Values estimated by a neural network for possibly hypothetical materials

ML-r²SCAN run on amorphous Ti51Hf30La19 oxide (remark: a learned potential made the glass) finished: static k value = 24.7
ML-r²SCAN run on amorphous Al66Mo34 oxynitride with 49% N (remark: a learned potential made the glass) finished: static k value = 14.6
ML-r²SCAN run on amorphous Sn75Co25 oxynitride with 39% N (remark: a learned potential made the glass) finished: static k value = 20.3
ML-r²SCAN run on a-Al₂O₃-Y₂O₃-HfO₂-SiO₂ (28.5 mol% Y₂O₃, 22.8 mol% HfO₂ and 14.6 mol% SiO₂, balance Al₂O₃) (remark: a learned potential made the glass) finished: static k value = 13.1
ML-r²SCAN run on a-Si₀.₉₅Nb₀.₀₅OxNy (N/(N+O) = 0.71) (remark: a learned potential made the glass) finished: static k value = 8.0
ML-r²SCAN run on a-Hf₀.₈₄Si₀.₀₉Al₀.₀₇O₁.₉₆₅ (remark: a learned potential made the glass) finished: static k value = 16.7
ML-r²SCAN run on a-Y₂O₃-Al₂O₃-ZrO₂ (28.5 mol% Y₂O₃ and 25.4 mol% Al₂O₃, balance ZrO₂) (remark: a learned potential made the glass) finished: static k value = 17.1
ML-r²SCAN run on a-Ge₃₃S₃₇Te₃₀ (remark: a learned potential made the glass) finished: static k value = 13.0